| Crystal | Method | Remark | CBM of the second layer relative to the first layer [eV] |
|---|---|---|---|
| junction between Si0.0625Ge0.9375 and Si, strained to InP (001) | ML-HSE06 + spin-orbit coupling | this method failed a lab check | -0.43 |
| junction between In0.75Ga0.25As0.8125P0.1875 and Hg0.4375Cd0.5Mg0.0625Se, strained to InP (001) | ML-HSE06 + spin-orbit coupling | this method failed a lab check | -0.36 |